Formula & Space group & Theory & Result \\
\hline
BaSrBiSbO6 & F-43m & ML-DFT-HSE06 & estimated electronic band gap 2.92 eV \\
(0001)-oriented La3N2Sb surface & No. 194 & ML-DFT-r2SCAN & surface energy γ 0.90 J/m2 \\